# Output of a DFT surrogate for materials that may not exist

- Ba1 I10 K5 Pu1 Sc1 (Pmm2): ML-r2SCAN+rVV10 volume per atom 43 Å³ per atom
- CaPd8Al4 (I4/mmm): ML-DFT (r2SCAN) mean imaginary part of the interband dielectric function from 800 to 2500 nm 40
- Ca5Y7Al16Cr2Si2O48 (P1): ML-r2SCAN+U shifted to the HSE06 gap birefringence at 589 nm 0.3
- amorphous silicon lead zirconium oxide (Si$_{0.69}$Pb$_{0.18}$Zr$_{0.13}$O$_{1.82}$): ML-r2SCAN+rVV10 (remark: a learned potential made the glass) mean bond length ⟨d⟩ 1.89 Å